Estimates, from a fitted model

For each compound: ML-estimated electron effective mass [m₀]; ML-estimated modulus of rigidity [GPa]; ML-estimated band gap [eV]; ML-estimated Young's modulus [GPa]
Sr5P3ClO9, 1.11 31.8 5.3 78
Ba3AlSbAs2, 0.64 20.6 0.9 51
Ca0.03Cd1.42In1.1Sn0.45O4, 0.202 53 2.9 142
CoAsS4 [C2/m], 1.83 29.0 1.5 71
Zn3GaBO6, 0.348 48.8 3.2 132
LiNbSe3 [Pm-3m], 0.60 21.1 0.73 53
ZnS0.99O0.01, 0.216 32.7 3.6 88
Bi2Ti2O5Te2 [I4/mmm], 0.64 35.7 0.50 91
AgAl5S8, 0.54 23.7 3.3 62
KBeAs, 0.396 28.8 1.6 69
SiF2 (silicon(II) fluoride), 1.30 8.8 6.0 20.8
SiCd2, 0.155 33.3 0.51 83
In0.3Al0.7Sb, 0.179 27.5 1.4 69
Ag2GeP2, 0.165 29.5 0.9 79
Ag0.95Na0.05Cl, 0.370 7.6 3.2 20.2
Y2Te5SSb2, 0.297 20.4 0.49 51
Er3InS6, 0.64 31.0 2.2 81
AlZn2InO5, 0.284 61 3.6 166
NaZn4AsO7, 0.340 35.6 3.5 95
BeIn2Se4, 0.181 21.7 2.1 54
BiTe0.5S0.5Br, 0.250 11.1 1.0 29.0
SrSmCl5, 1.49 16.1 6.0 41.0
CuF (cuprous fluoride), 0.68 14.3 2.6 37.5
LiInSi3Ge3Te11, 0.420 12.8 0.77 32.9
MgAs2, 0.283 19.6 1.6 52
In0.74Cu1.26Se2.01, 0.124 20.5 0.9 54
Ga7InSb8, 0.0291 31.0 0.60 76